# Properties predicted by machine learning for materials that may not exist (not first-principles results)

ML-r2SCAN+rVV10 with HSE06 band edges predicts that the osmium(0001)/wurtzite-type gallium nitride (10−10) interface has an n-type Schottky barrier height of 1.50 eV.